## PdCrSnO6 (P42nm)
ML-r²SCAN results
isochoric specific heat at 298 K: 0.44 J/(g K)

## Pt(001) on HfGeO4(112) (scheelite structure)
ML-r2SCAN+rVV10 results
remark: this method failed a lab check
work of adhesion (at most twice the metal's surface energy): 1.7 J/m²

## CrLuRh6 (Pbam)
ML-r²SCAN results
mean field temperature: 488 K

## O24Ra2Sn11 (P1)
ML-r2SCAN shifted to the HSE06 gap results
birefringence at 589 nm: 0.023

## Au4MgSn2 (R-3m)
ML-r²SCAN results
states at Fermi level with spin-orbit coupling: 0.33 per eV per atom

## Cr3F2NbS6 (P2)
ML-r2SCAN+rVV10 results
cohesive energy: 4.7 eV/atom

## cesium cadmium chloride (P21/c)
ML-r2SCAN+rVV10 results
elastic constant (C44): 9 GPa

## Ag2FeBr4 (Cmmm)
ML-r2SCAN+U results
vibrational free energy (200 K): -24 meV/atom